Estimated by a model fitted to DFT

alpha-Al₂O₃ (R-3c, #167), Liᵢ-La_Al by ML-estimated HSE06 (remark: shallow levels aren't counted) => (+/-) level relative to the valence band maximum 7.39 eV
zinc-blende InP (F-43m), Nb on In's site next to S on P's site by surrogate HSE06 (remark: shallow levels aren't counted) => (2+/+) level relative to the valence band maximum 0.39 eV